Surrogate-model predictions

## Fm-3m Mg2Sn(110) on Pnma LaScO3(001)
ML-estimated r2SCAN+rVV10 results
work of separation: 1.44 J/m²

## Sn(100) on YVO4(110) (zircon structure)
ML-estimated r2SCAN+rVV10 results
remark: this method failed a lab check: a work of adhesion's change between two substrates
work of separation: 0.44 J/m²

## Zr₃AlN(010)/CsO(011) junction
ML-estimated r2SCAN+rVV10 results
remark: this method failed a lab check: work of separation
work of separation: 0.32 J/m²

## Cu(100)/Nb₃Te(111) junction
ML-estimated r2SCAN+rVV10 results
work of separation: 3.25 J/m²

## Ru₅Si₃(110)/BaMgF₄(010) junction
ML-estimated r2SCAN+rVV10 results
remark: this method failed a lab check: work of separation
work of separation: 0.78 J/m²

## CaMoO₄(112)/t-HfO₂(100) junction
ML-estimated r2SCAN+rVV10 results
work of separation: 0.96 J/m²

## Rh(100)/Ni₃P(110) junction
ML-estimated r2SCAN+rVV10 results
work of separation: 3.72 J/m²

## Y₂C₃(110)/V(110) junction
ML-estimated r2SCAN+rVV10 results
work of separation: 4.08 J/m²

## Cmcm TaB(111) on P4/mbm Hf3Si2(110)
ML-estimated r2SCAN+rVV10 results
work of separation: 4.53 J/m²

## LaB₆(111)/Pd₃Sn(111) junction
ML-estimated r2SCAN+rVV10 results
work of separation: 2.62 J/m²

## cubic La(100)/SrCuAs(101̄0) junction
ML-estimated r2SCAN+rVV10 results
remark: this method failed a lab check: work of separation
work of separation: 1.55 J/m²

## Immm Nb3B4(001) on C2/m Ni3Sn4(100)
ML-estimated r2SCAN+rVV10 results
work of separation: 3.99 J/m²

## LaInO₃(010) covered by Ca(111)
ML-estimated r2SCAN+rVV10 results
remark: this method failed a lab check: a work of adhesion's change between two substrates
work of separation: 3.53 J/m²

## Fm-3m ScS(100) on Pbca HfO2(001)
ML-estimated r2SCAN+rVV10 results
remark: this method failed a lab check: work of separation
work of separation: 1.67 J/m²

## monoclinic MoTe₂(001)/InOF(101) junction
ML-estimated r2SCAN+rVV10 results
remark: this method failed a lab check: work of separation
work of separation: 0.33 J/m²

## Pmc21 AlInN2(010) [wurtzite (10-10)] on I4/mmm Sr2ZnN2(110)
ML-estimated r2SCAN+rVV10 results
work of separation: 1.31 J/m²

## LaNi₂(111)/FeNi₃(110) junction
ML-estimated r2SCAN+rVV10 results
work of separation: 3.1 J/m²

## Rh(110)/ZrGeTe₄(010) junction
ML-estimated r2SCAN+rVV10 results
remark: this method failed a lab check: work of separation
work of separation: 1.81 J/m²

## Pm-3m ScAl3(110) on F-43m ThNiSn(110)
ML-estimated r2SCAN+rVV10 results
remark: this method failed a lab check: work of separation
work of separation: 1.96 J/m²

## YSe(100)/CdGeAs₂(100) junction
ML-estimated r2SCAN+rVV10 results
remark: this method failed a lab check: work of separation
work of separation: 1.25 J/m²

## YMg(110)/Ti₅Al₂C₃(0001) junction
ML-estimated r2SCAN+rVV10 results
work of separation: 2.78 J/m²

## Bi(0001)/Co₂AlSi₂(0001) junction
ML-estimated r2SCAN+rVV10 results
work of separation: 0.63 J/m²

## Al(110)/Ti₃B₄(001) junction
ML-estimated r2SCAN+rVV10 results
work of separation: 2.97 J/m²

## RhSi(110)/Ta₂N(0001) junction
ML-estimated r2SCAN+rVV10 results
work of separation: 4.49 J/m²

## I4/mmm Sr2TiO4(001) on Pnma Sr2Ge(100)
ML-estimated r2SCAN+rVV10 results
work of separation: 0.66 J/m²

## Hf₂Ge(112)/ilmenite-type CaSnO₃(0001) junction
ML-estimated r2SCAN+rVV10 results
remark: this method failed a lab check: work of separation
work of separation: 1.34 J/m²

## R-3m B13C2(01-12) on Fm-3m Au(110)
ML-estimated r2SCAN+rVV10 results
work of separation: 2.6 J/m²

## Mo(100)/Y₂Si₂O₇(110) junction
ML-estimated r2SCAN+rVV10 results
remark: this method failed a lab check: work of separation
work of separation: 1.69 J/m²

## Te(101̄0)/cubic ZnS(110) junction
ML-estimated r2SCAN+rVV10 results
work of separation: 0.23 J/m²

## P6/mmm YCu5(0001) on F-43m AlSb(111)B
ML-estimated r2SCAN+rVV10 results
remark: this method failed a lab check: work of separation
work of separation: 2.3 J/m²

## TaAs₂(201̄)/Nb₂₁S₈(100) junction
ML-estimated r2SCAN+rVV10 results
work of separation: 2.77 J/m²

## LaS(100)/CaAg(001) junction
ML-estimated r2SCAN+rVV10 results
work of separation: 0.86 J/m²